crystal & symmetry & theory & B_0 [GPa] \\
\hline
BeGdKF6 & P2_1/m, No. 11 & ML-r2SCAN & 57 \\
PtSbTe & P213 & ML-r2SCAN & 102 \\
Lu6SbAs3P2 & C2/m & ML-r2SCAN & 87 \\
MnZn2O4 & P4_322, No. 95 & ML-r2SCAN+U & 182 \\
Lu2Bi2Te2O9I2 & P1 & ML-r2SCAN+U & 34.3 \\
CuBe4O5 & P2_1, No. 4 & ML-r2SCAN+U & 208 \\
GeSb4Po7 & P-3m1 & ML-r2SCAN+rVV10 & 35.9 \\
W6SnMg3O16 & R-3m, No. 166 & ML-r2SCAN & 151 \\